Rough figures, taken from calculations and perturbed at random

* ZnO, Cu-on-Zn substitution complexed with an In-on-Zn substitution (Cu_Zn–In_Zn): approximate HSE06 hybrid DFT Eb (Cu_Zn[0] + In_Zn[1+] + e⁻ → (Cu_Zn-In_Zn)[0], isolated defects minus complex) 0.5 eV
* Si, Au on a lattice site complexed with In on a lattice site (Au_Si–In_Si): approximate HSE06 hybrid DFT trap depth Ec − Et (0/1-) 0.14 eV
* ferroelectric orthorhombic HfO2, C-on-O substitution complexed with a Zr-on-Hf substitution (C_O–Zr_Hf): approximate HSE06 hybrid DFT (remark: the host may rearrange around C_O–Zr_Hf(+4); C_O–Zr_Hf(+4) may not be converged) trap depth Ec − Et (4+/3+) 3.48 eV
* alpha-Al2O3, F-on-O substitution complexed with H in an interstitial position (F_O–H_i): approximate HSE06 hybrid DFT Eb (F_O[1-] + H_i[1-] → (F_O-H_i)[2-], isolated defects minus complex) 0.28 eV